# Surrogate-model predictions for real and hypothetical materials (not simulated directly)

| formula | space group | case | functional | remark | result |
|---|---|---|---|---|---|
| AlF3 | No. 12 | - | ML-r2SCAN meta-GGA | - | predicted band gap 7.7 eV |
| Be(0001) (P63/mmc)/LaFeO3(110) (Pnma) | - | - | ML-r2SCAN+rVV10 | this method failed a lab check | work of separation 1.5 J/m² |
| film of HfSiO4(101) (I41/amd) on ScAlSe3(110) (Pnma) | - | - | ML-r2SCAN+rVV10 with HSE06 band edges | - | valence band offset (HfSiO4 relative to ScAlSe3) -2.3 eV |
| ZrSiTe–ML Bi2Te3 interface | - | - | ML-r2SCAN+rVV10 | - | unrelaxed separation energy per unit area 0.3 J/m² |
| amorphous La0.46Si0.28Al0.26O1.64 | - | - | ML-HSE06 hybrid DFT | a learned potential made the glass | predicted energy gap including band tails 5.5 eV |
| Au5Ga4 | No. 71 | - | ML-r2SCAN meta-GGA | - | shear modulus 19 GPa |
| Mg2CdTe3 | No. 136 | Cd self-interstitial | ML-HSE06 hybrid DFT | further charges may be stable | (0/+1) thermodynamic transition level above the valence band edge 1.7 eV |
| K3Ag3Sb2 | No. 166 | neutral missing Ag atom, Ag-rich regime | ML-r2SCAN meta-GGA | - | defect formation energy 1.1 eV |
| Ca3MoP3N | No. 8 | temperature: 300 | ML-r2SCAN meta-GGA | - | r2SCAN-BTE orientationally averaged lattice thermal conductivity at 300 K in the isotopically pure limit 4 W/(m·K) |
| KNb0.75Sb0.25O3/Ba0.5Pb0.5SnO3 on KTaO3(001) | - | - | an ML model of a dielectric-dependent hybrid with spin–orbit coupling | this method failed a lab check | conduction band offset (Ba0.5Pb0.5SnO3 relative to KNb0.75Sb0.25O3) 0.3 eV |
| MnNiGe4P6 | No. 156 | - | ML-r2SCAN meta-GGA | - | formation energy from the elements -0.2 eV per atom |
| CrSiF6 | No. 2 | (01-1) surface plane, from the bulk band edges | ML-HSE06 hybrid DFT | - | ionization potential 7.2 eV |